Machine-learning estimates, not calculations

Q: What does ML-predicted r²SCAN+rVV10 give for fluorite-type PrH₂(111) with a WC-type ZrTe(101̄1) overlayer?
A: The work of separation W_sep is 1.59 J m-2.

Task: estimate the ML-predicted r²SCAN+rVV10 result for Fm-3m YSe(100) on Cmcm Hf3AlN(001).
Answer: work of separation W_sep 1.47 J m-2

Task: estimate the ML-predicted r²SCAN+rVV10 result for PuBr3-type DyCl₃(021) with a hexagonal Ti₅Si₃(101̄0) overlayer (remark: this method failed a lab check: work of separation).
Answer: work of separation W_sep 1.33 J m-2

Q: What does ML-predicted r²SCAN+rVV10 give for Ta(110) in contact with CoSi₂(111) (fluorite type) (remark: this method has passed no lab check, and failed one on pairs that react)?
A: The work of separation W_sep is 4.37 J m-2.

Task: estimate the ML-predicted r²SCAN+rVV10 result for Pm-3m NbIr3(111) on R-3m Bi(01-12).
Answer: work of separation W_sep 2.63 J m-2

Q: What does ML-predicted r²SCAN+rVV10 give for I4/mcm Hf2Si(101) on Fm-3m Cu(111)?
A: The work of separation W_sep is 3.21 J m-2.

Task: estimate the ML-predicted r²SCAN+rVV10 result for hexagonal NbAu₂(112̄0) with a bcc V(100) overlayer.
Answer: work of separation W_sep 3.88 J m-2

Q: What does ML-predicted r²SCAN+rVV10 give for Fm-3m Pb(111) on P63/mmc NiAs(10-11)?
A: The work of separation W_sep is 1.73 J m-2.

Q: What does ML-predicted r²SCAN+rVV10 give for Fd-3m ZrW2(100) on I4/mcm SrS2(001) (remark: this method failed a lab check: work of separation)?
A: The work of separation W_sep is 3.26 J m-2.

Q: What does ML-predicted r²SCAN+rVV10 give for Pm-3m SrHg(100) on Pm-3m BaSnO3(100) (remark: this method failed a lab check: work of separation)?
A: The work of separation W_sep is 3.24 J m-2.

Q: What does ML-predicted r²SCAN+rVV10 give for orthorhombic Ag₃AsS₄(010) with a trigonal Co₂AlSi₂(0001) overlayer (remark: this method failed a lab check: work of separation)?
A: The work of separation W_sep is 1.61 J m-2.

Q: What does ML-predicted r²SCAN+rVV10 give for tetragonal BaTe₂(100) with a rhombohedral Bi₂Te₂S(0001) overlayer?
A: The work of separation W_sep is 0.37 J m-2.

Task: estimate the ML-predicted r²SCAN+rVV10 result for cubic Dy₂O₃(110) with a β-W(110) overlayer (remark: this method failed a lab check: work of separation).
Answer: work of separation W_sep 2.53 J m-2

Task: estimate the ML-predicted r²SCAN+rVV10 result for P4/mmm NbRu(110) on P-3m1 SrMg2As2(10-11) (remark: this method failed a lab check: work of separation).
Answer: work of separation W_sep 1.66 J m-2

Task: estimate the ML-predicted r²SCAN+rVV10 result for cubic PdCu₃(110) with a C49 ZrSi₂(001) overlayer.
Answer: work of separation W_sep 3.38 J m-2

Task: estimate the ML-predicted r²SCAN+rVV10 result for Pm-3m TiRe(100) on P42/mnm RuO2(101).
Answer: work of separation W_sep 4.42 J m-2

Q: What does ML-predicted r²SCAN+rVV10 give for monoclinic ZnSiO₃(100) with a fcc Ag(111) overlayer (remark: this method failed a lab check: work of separation)?
A: The work of separation W_sep is 1.01 J m-2.

Task: estimate the ML-predicted r²SCAN+rVV10 result for Fm-3m Co2FeAl(110) on Pm-3m ScPd3(110).
Answer: work of separation W_sep 3.83 J m-2

Q: What does ML-predicted r²SCAN+rVV10 give for antiperovskite K₃OI(100) with a HfO₂(010) (Pbca) overlayer?
A: The work of separation W_sep is 2.13 J m-2.

Task: estimate the ML-predicted r²SCAN+rVV10 result for I4/mcm Zr2Si(101) on Fm-3m Na2Te(110) (remark: this method failed a lab check: work of separation).
Answer: work of separation W_sep 0.88 J m-2

Task: estimate the ML-predicted r²SCAN+rVV10 result for bcc V(111) with a trigonal SiTe₂(011̄1) overlayer.
Answer: work of separation W_sep 3.56 J m-2

Q: What does ML-predicted r²SCAN+rVV10 give for paraelectric BaAl₂O₄(101̄0) with an orthorhombic TlI(010) overlayer?
A: The work of separation W_sep is 0.94 J m-2.

Q: What does ML-predicted r²SCAN+rVV10 give for AlB2-type YbSi₂(112̄0) with a tetragonal Ti₅Se₄(110) overlayer?
A: The work of separation W_sep is 1.2 J m-2.

Q: What does ML-predicted r²SCAN+rVV10 give for rhombohedral RbTbSe₂(0001) with an orthorhombic PtSi(101) overlayer (remark: this method failed a lab check: work of separation)?
A: The work of separation W_sep is 0.49 J m-2.

Task: estimate the ML-predicted r²SCAN+rVV10 result for Im-3m Mo(110) on Pm-3m NbO(100).
Answer: work of separation W_sep 4.63 J m-2

Q: What does ML-predicted r²SCAN+rVV10 give for rhombohedral SnSb₂Te₄(0001) with a monoclinic NbSb₂(201̄) overlayer (remark: this method failed a lab check: work of separation)?
A: The work of separation W_sep is 0.4 J m-2.

Task: estimate the ML-predicted r²SCAN+rVV10 result for orthorhombic Sr₂Si(001) with a hexagonal Cr₂AlC(0001) overlayer (remark: this method failed a lab check: work of separation).
Answer: work of separation W_sep 2.3 J m-2

Task: estimate the ML-predicted r²SCAN+rVV10 result for hexagonal WC(101̄1) with an orthorhombic FeB(001) overlayer.
Answer: work of separation W_sep 4.01 J m-2

Task: estimate the ML-predicted r²SCAN+rVV10 result for I-42d ZnSnP2(100) on Ia-3 Pr2O3(100).
Answer: work of separation W_sep 1.17 J m-2

Q: What does ML-predicted r²SCAN+rVV10 give for cubic PrN(100) with a cubic VN(100) overlayer (remark: this method failed a lab check: work of separation)?
A: The work of separation W_sep is 1.22 J m-2.

Q: What does ML-predicted r²SCAN+rVV10 give for rhombohedral Bi₂Se₃(0001) with a cubic Fe(100) overlayer (remark: this method failed a lab check: work of separation)?
A: The work of separation W_sep is 1.71 J m-2.

Task: estimate the ML-predicted r²SCAN+rVV10 result for rhombohedral La₂GeI₂(0001) with an orthorhombic Cu₂SnTe₃(101) overlayer (remark: this method failed a lab check: work of separation).
Answer: work of separation W_sep 0.25 J m-2